- Ti₀.₄Nb₀.₃₈Te₀.₂₂O₂.₁₉ glass: ML-r2SCAN+rVV10 (remark: a learned potential made the glass) modulus of elasticity 77 GPa
- La₁₉Se₆₃Sn₁₈ glass: ML-r2SCAN+rVV10 (remark: a learned potential made the glass) modulus of elasticity 33 GPa